# Approximate values from a learned model for possibly hypothetical materials (not first-principles results)

crystal; symmetry; functional; reflectance (dip in reflectance) [%]
hexagonal Fe2SnTe; P-6m2; ML-r2SCAN meta-GGA; 45
Re3CrFe2; P4/mmm; ML-r2SCAN meta-GGA; 58
tetragonal Zr5Co; P4/mmm; ML-r2SCAN meta-GGA; 51
tetragonal Ta6Sc2N; I4/mmm; ML-r2SCAN meta-GGA; 44
CaLaSc2Al4Ga4; F-43m; ML-r2SCAN meta-GGA; 55
tetragonal BaCa2Zn; P4/mmm; ML-r2SCAN meta-GGA; 50
NiCu2Zn5; I4/mmm; ML-r2SCAN meta-GGA; 51
tetragonal Y4ScIn5; P4/mmm; ML-r2SCAN meta-GGA; 56
Sc2PdGaSb; P4/mmm; ML-r2SCAN+rVV10; 46
orthorhombic Ac2ScRuGa3Ge2; Amm2; ML-r2SCAN meta-GGA; 48
tetragonal ZnCuPtPbO4; P4/mmm; ML-r2SCAN meta-GGA; 19
tetragonal MgRh2As2; I4/mmm; ML-r2SCAN meta-GGA; 42
SrMgMn3Cu14; P-6m2; ML-r2SCAN meta-GGA; 54
orthorhombic CaAuCuGa2; Imm2; ML-r2SCAN meta-GGA; 61
rhombohedral Sc3Ni8Ge; R3m; ML-r2SCAN meta-GGA; 52
tetragonal NbAgRu2; P4/mmm; ML-r2SCAN meta-GGA; 60
tetragonal AuHf2Bi9; P4/mmm; ML-r2SCAN meta-GGA; 62
tetragonal La4Rh; I41/amd; ML-r2SCAN meta-GGA; 51
orthorhombic Sm3ScAsP3; Pnma; ML-r2SCAN meta-GGA; 34
orthorhombic LaGe4Ga2; Cmmm; ML-r2SCAN meta-GGA; 60
TaCr2Mo2; R-3m; ML-r2SCAN meta-GGA; 57
orthorhombic HfPt2; Pnma; ML-r2SCAN meta-GGA; 44
orthorhombic Sc6Nb5Si; Cmmm; ML-r2SCAN meta-GGA; 49
tetragonal Y5Zn4Ga; P4/mmm; ML-r2SCAN meta-GGA; 49